SrBiO2Br [Cmcm], S on Br's site by ML-r2SCAN with HSE06 band edges (remark: further charges may be stable) => transition level above valence band (0/-1) 1.19 eV
hexagonal moly disilicide (MoSi₂) [P6₂22, No. 180], In-on-Si substitution, growth conditions giving the lowest defect formation energy by ML-r2SCAN with HSE06 band edges (remark: further charges may be stable) => formation energy with Fermi level in mid gap 1.37 eV
triclinic NaCrV(PO₄)₂F₂ [P1, No. 1] by ML-HSE06 => estimated band gap 2.33 eV
hexagonal La₃CrAs₅ (101̄0) surface [P6₃/mcm, No. 193] by ML-r2SCAN => work function 3.11 eV
monoclinic Rb₁₃Sr₂SF₂₁ [P2₁/c, No. 14] by ML-r2SCAN => estimated band gap 3.33 eV
tetragonal ZrCuSiSb [P4/nmm, No. 129] by ML-PBEsol => shear modulus 70 GPa
trigonal Mg₃Dy₂Te₆ [P3m1, No. 156] by ML-HSE06 (remark: 4f levels left out) => estimated band gap 1.84 eV
amorphous germanium-silicon-tellurium-selenium (15 at.% Ge, 8 at.% Si, 33 at.% Te and 44 at.% Se) by ML-r2SCAN+D3 (remark: a learned potential made the glass) => estimated gap without tail states 1.35 eV
rhombohedral Sr₂PI (0001) surface [R3̄m, No. 166] by ML-r2SCAN => ionization potential 4.98 eV
IrSn on AlP(001) by ML-r2SCAN => interface energy 0.84 J/m²
monoclinic MgCrF₆ [C2/c, No. 15] by ML-r2SCAN+U => mean electron mass 16.2 electron masses
amorphous Si₂₀.₆Ti₇.₉La₇.₆O₅₅N₈.₉ by an ML model of a learned potential => density 3.68 g/cm³